A fitted model's guesses for possibly hypothetical materials.

ML-HSE06 + spin-orbit coupling run on interface of AlSb with ZnMgTe (Zn fraction 0.875) on AlP0.3125Sb0.6875(001) (remark: this method failed a lab check) finished: conduction band offset ΔEc (positive if lower in AlSb) = 0.29 eV
ML-HSE06 + spin-orbit coupling run on interface of AlGaAs (Al fraction 0.125) with InAlP (In fraction 0.3125) on InAs(001) (remark: this method failed a lab check) finished: conduction band offset ΔEc (positive if lower in Al0.125Ga0.875As) = 0.35 eV
ML-HSE06 + spin-orbit coupling run on AlAs0.8125P0.1875/In0.125Al0.5625Ga0.3125As0.75P0.25 on GaAs0.875Sb0.125(001) (remark: this method failed a lab check) finished: conduction band offset ΔEc (positive if lower in AlAs0.8125P0.1875) = 0.24 eV
ML-HSE06 + spin-orbit coupling run on interface of AlAsSb (Sb fraction 0.6875) with InGaAs (In fraction 0.8125) on In0.375Al0.625As(001) (remark: this method failed a lab check) finished: conduction band offset ΔEc (positive if lower in AlAs0.3125Sb0.6875) = -0.92 eV